Surrogate-model predictions

Q: What does surrogate HSE06 give for Sn occupying one Si site and the Fe_Si substitutional defect side by side in alpha-quartz SiO2?
A: The binding energy when E_F lies at the valence band's top is 0.17 eV.

Task: estimate the ML-estimated HSE06 result for the -3 state of N_int in InP (F-43m) (zinc-blende).
Answer: diffusion barrier 1.63 eV

Q: What does ML-r2SCAN give for the B_N–V_N complex in TaN (P-6m2) (WC-type)?
A: The migration barrier is 4.44 eV.

Q: What does estimated r2SCAN give for interstitial H atoms [+1] in BAs (zinc-blende)?
A: The migration barrier is 0.62 eV.

Q: What does ML-HSE06 give for an extra Mo atom between lattice sites as a nearest neighbour of substitutional Ta on the Mo site in bulk 2H-MoS2?
A: The binding energy in the neutral charge state is 1.86 eV.

Task: estimate the ML-r2SCAN result for mobile interstitial Nb in the +1 charge state in SiC (P63mc) (4H).
Answer: activation energy for migration 2.96 eV

Q: What does ML-HSE06 give for an interstitial Cu atom immediately neighbouring one O atom in place of a host F atom in CaF2 (Fm-3m) (remark: shallow levels aren't counted)?
A: The +3/+2 level, VBM-referenced is 0.97 eV.

Task: estimate the ML-r2SCAN result for the -2 state of Te on N moving with a neighbouring V_N in wurtzite GaN.
Answer: migration barrier 4.47 eV

Q: What does surrogate HSE06 give for a vacancy on the Ti sublattice as a nearest neighbour of substitutional Sb on the Ti site in rutile TiO2 (P42/mnm)?
A: The energy released by the reaction Sb_Ti(+1) + v_Ti(0) → Sb_Ti–v_Ti(+1) is 0.14 eV.

Task: estimate the estimated HSE06 result for one H atom in an interstitial position paired with Cl on the N sublattice at nearest-neighbour distance in wurtzite AlN (P63mc).
Answer: binding energy (attraction positive) for Cl_N(+2) + H_i(-1) → Cl_N–H_i(+1) 1.74 eV

Q: What does surrogate HSE06 give for the Na_In-Y_Ga complex in InGaZnO4 (P2/m) (an ordered alloy)?
A: The pair binding energy at total charge 0 is 0.27 eV.

Q: What does ML-HSE06 give for the Mo interstitial in charge state +3 in Ga2O3 (C2/m) (β-phase)?
A: The rate-limiting migration barrier is 1.43 eV.